A fitted model's guesses

## AlSb/AlₓGa₁₋ₓSb (x = 0.3125) heterostructure, (001) orientation, at the in-plane lattice constant of AlAs₀.₃₇₅Sb₀.₆₂₅
ML-HSE06 with spin–orbit coupling results
estimated energy gap of AlSb: 1.3 eV